Estimates, from a fitted model

Columns: ML-estimated bulk modulus [GPa]; ML-estimated total thermal conductivity [W m⁻¹ K⁻¹]
Zn₃Ga₈Si₃O₂₁: 140 3.99
YCo₄P₁₂: 150 8.8
LaSi₄Pd₉: 160 14.7
LiMgNi₂F₇: 90 3.64
Bi(FeO2)3: 110 3.62
Lu₈Se: 55 7.9
Ba₂Ca₂MnSb₄: 38 1.15
EuRuSi3: 100 12.5
Fe2H6As3C2O11Cl: 40 1.61
Ca₀.₃₄Mg₀.₉₈₇Fe₀.₀₁Mn₀.₀₀₂C₂O₆.₆₆₁: 59 5.1
MnS₂O₅: 30 2.80
RbGaSe2: 24 1.47
Cr₂NC: 290 22.3
MnGeC5Cl3O5: 12 2.45
In2Te2S: 27 0.84
MgSiP₁.₉₈As₀.₀₂: 80 15.1
FeSb₁.₂₅P₀.₇₅S₄: 34 1.63
BaCe₀.₈₂Y₀.₁₈Te₂.₉₂₅: 36 0.73
Al₂W₀.₁₅Mo₂.₈₅C: 220 6.2
MgSbS₃: 34 1.39
HgBi2Se4: 43 0.62
LiAl0.09Zn0.91: 44 43.3
EuCoSi₃: 100 15.4
Ba₁.₇Sr₀.₃ZnSe₃: 42 0.82